A fitted model's guesses for real and hypothetical materials:

formula, space group, theory, result
Mo3Y2O12, C2/c, ML-r2SCAN, ε_inf 4.0
In2Ba3O6, Pm, ML-HSE06, ε_inf 3.9
Na2CaF6, P1, ML-r²SCAN+rVV10 and HSE06, ε_inf 2.2
ZrGeTe4, Cmc21, ML-r²SCAN and r²SCAN+rVV10, ε_inf 14
BAsO4, I-42m, ML-r2SCAN, high-frequency dielectric constant ε_∞ (r2SCAN) 3.0
CaGe6H16IF, P-1, ML-r²SCAN and r²SCAN+rVV10, ε_inf 3.4
MoNbInO7, P-3, ML-r2SCAN, high-frequency dielectric constant ε_∞ (r2SCAN) 4.4
V2MgO3, P-3m1, ML-HSE06, ε_inf 4.7
Ra2PoF2, I4/mmm, ML-HSE06, ε_inf 4.4
Nb7VLi8O24, Pm, ML-r2SCAN, ε_inf 4.8
BeFCl, P4/nmm, ML-HSE06, ε_inf 2.3
C8H14CdO12, P-1, ML-HSE06, ε_inf 2.6